CuGe2O5 (space group Cmcm), neutral Va_O, O-rich growth conditions by ML-r²SCAN → energy of formation 3.20 eV
As2Se3 (arsenic selenide) (space group C2/m), neutral Va_As, As-rich growth conditions by ML-r2SCAN+rVV10 → energy of formation 1.62 eV
zinc chromium cobalt silicide Zn2CrCoSi4 (space group P1), neutral Va_Si, Si-rich growth conditions by ML-r²SCAN → energy of formation 0.93 eV
lanthanum bismuth zinc oxide LaBiZnO4 (space group Pc), neutral Va_O, O-rich growth conditions by ML-r²SCAN → energy of formation 3.72 eV
barium strontium telluride Ba3Sr4Te7 (space group Immm), neutral Va_Ba, Ba-rich growth conditions by ML-r²SCAN → energy of formation 6.42 eV
thorium zirconium oxide Th2ZrO6 (space group Immm), neutral Va_Th, Th-rich growth conditions by ML-r²SCAN → energy of formation 15.54 eV
CoW3(PO4)6 (space group R3), neutral Va_Co, Co-rich growth conditions by ML-r2SCAN+U → energy of formation 3.88 eV
TcSb6Pd3O14 (space group Imm2), neutral Va_O, O-rich growth conditions by ML-r²SCAN → energy of formation 2.56 eV